compound; space group; case; theory; result
YCr3; I4/mmm; (112) surface; an ML model of the study of adsorption in HSE06+D4 (starting from r2SCAN's structures); adsorption energy of OH by HSE06+D4 -2.31 eV
(20-1)-oriented Al3La9NRh2 surface; C2/m; -; ML-RPBE; adsorption energy of O by RPBE -2.77 eV
(001)-oriented CuGeMg surface; P4/nmm; -; an ML model of the study of adsorption in HSE06+D4 (starting from r2SCAN's structures); adsorption energy of H by HSE06+D4 -0.01 eV
Zr3Co2Ge3; Pnma; (121) surface; ML-r2SCAN meta-GGA; adsorption energy of H by r2SCAN -1.15 eV
RbAs2S4; P-1; (02-1) surface; an ML model of the study of adsorption in HSE06+D4 (starting from r2SCAN+rVV10's structures); adsorption energy of S by HSE06+D4 0.49 eV
(10-12)-oriented NiP2Ti6 surface; P-62m; -; ML-RPBE; adsorption energy of CH3 by RPBE -0.35 eV
(100)-oriented Cu4NbOs14Pd14Pr7 surface; P2_1/c; -; ML-RPBE; adsorption energy of N by RPBE -0.10 eV
(001)-oriented CrPt2S6 surface; C2/m; -; ML-r2SCAN meta-GGA; adsorption energy of S by r2SCAN 0.62 eV
(101)-oriented Ca2Fe3LiSi10 surface; P4/mmm; -; an ML model of the study of adsorption in HSE06 (starting from r2SCAN's structures); adsorption energy of N by HSE06 -0.83 eV
(101)-oriented Ag6Al surface; C2/m; -; ML-RPBE; adsorption energy of N by RPBE 0.86 eV
(0001)-oriented IrN surface; R-3m; -; ML-RPBE; adsorption energy of C by RPBE 2.18 eV
RbSn3O6; P41; (110) surface; ML-RPBE; adsorption energy of H by RPBE -0.70 eV